Within ML-r2SCAN+rVV10, a Sn2Ge4Te3SeS2(010) slab (Cmc21, #36) is found to have an ionization energy of 4.67 eV. Within ML-r2SCAN+rVV10, a C28H28N2O8(001) slab (P-1, #2) is found to have an ionization energy of 5.23 eV. Within ML-r2SCAN+rVV10, a C5H9N2O8Tb(011) slab (C2221, #20) (remark: 4f levels left out) is found to have an ionization energy of 6.76 eV. Within ML-r2SCAN+D4, the (20-1) surface of LiCrS2 (C2/m) is found to have an ionization energy of 4.92 eV. Within ML-r2SCAN meta-GGA, a NdSnO4Br(100) slab (P-1, #2) (remark: 4f levels left out) is found to have an ionization energy of 7.41 eV. Within ML-r2SCAN meta-GGA, a Li2O(110) slab (P-43m, #215) is found to have an ionization energy of 4.41 eV. Within ML-r2SCAN meta-GGA, a TlCr5Se8(11-3) slab (C2/m, #12) is found to have an ionization energy of 5.20 eV. The (311) surface of Sr2Ta2O7 (Fd-3m) was studied in ML-r2SCAN meta-GGA, where its ionization energy equals 4.66 eV. The (001) surface of Li2YSbS4 (Imma) was studied in ML-r2SCAN+rVV10, where its ionization energy equals 4.82 eV. a Pt3Sn2Si3P6(110) slab (I-43m, #217) was studied in ML-r2SCAN meta-GGA, where its ionization energy equals 5.04 eV. The (111) surface of Na2ThW3O12 (Pca21) was studied in ML-r2SCAN meta-GGA, where its ionization energy equals 6.78 eV. Within ML-r2SCAN+rVV10, a CsLaS2(10-14) slab (R-3m, #166) is found to have an ionization energy of 4.55 eV. Within ML-r2SCAN+U, a TlNi2SbO6(0001) slab (R3, #146) is found to have an ionization energy of 6.05 eV. a CsMgAs(101) slab (P4/nmm, #129) was studied in ML-r2SCAN+rVV10, where its ionization energy equals 2.48 eV. a Pr3O4Br(010) slab (Cmcm, #63) was studied in ML-r2SCAN meta-GGA (remark: 4f levels left out), where its ionization energy equals 6.35 eV. a MgNb2N4(100) slab (Fd-3m, #227) was studied in ML-r2SCAN meta-GGA, where its ionization energy equals 5.04 eV. Within ML-r2SCAN meta-GGA, the (010) surface of Li2PbGeO4 (Pc) is found to have an ionization energy of 5.90 eV. Within ML-r2SCAN meta-GGA, the (10-1) surface of Ta2PoO6 (C2/m) is found to have an ionization energy of 5.17 eV. Within ML-r2SCAN+rVV10, a RbReO4(310) slab (Pbcn, #60) is found to have an ionization energy of 7.87 eV. a KNaCuSi4O10(001) slab (P-1, #2) was studied in ML-r2SCAN meta-GGA, where its ionization energy equals 5.53 eV. Within ML-r2SCAN+rVV10, a RbNdTe2(01-18) slab (R-3m, #166) (remark: 4f levels left out) is found to have an ionization energy of 4.63 eV. Within ML-r2SCAN meta-GGA, an AlP3O6N2(100) slab (C2, #5) is found to have an ionization energy of 7.42 eV. Within ML-r2SCAN+rVV10, the (010) surface of YZr4O3N3I4 (Pmm2) is found to have an ionization energy of 5.97 eV. Within ML-r2SCAN meta-GGA, a Cs2Rb2Cd3Te5(2-10) slab (P-1, #2) is found to have an ionization energy of 4.11 eV. an YIn3O6(11-1) slab (P1, #1) was studied in ML-r2SCAN meta-GGA, where its ionization energy equals 6.00 eV. Within ML-r2SCAN+rVV10, a Sb2SSe2(0001) slab (R-3m, #166) is found to have an ionization energy of 5.56 eV. Within ML-r2SCAN+rVV10, a ZnInAlSe4(100) slab (I-4, #82) is found to have an ionization energy of 6.14 eV. a Cr6Bi3SbO24(101) slab (P1, #1) was studied in ML-r2SCAN meta-GGA, where its ionization energy equals 7.23 eV. a Ba2IrReO6(1-10) slab (P1, #1) was studied in ML-r2SCAN+rVV10, where its ionization energy equals 3.34 eV. Within ML-r2SCAN meta-GGA, a BaZnSiO4(100) slab (Pna21, #33) is found to have an ionization energy of 5.19 eV. a WS3(301) slab (P-4n2, #118) was studied in ML-r2SCAN meta-GGA, where its ionization energy equals 5.52 eV. a UO2Br2(210) slab (Pnma, #62) was studied in ML-r2SCAN+U+rVV10, where its ionization energy equals 7.58 eV.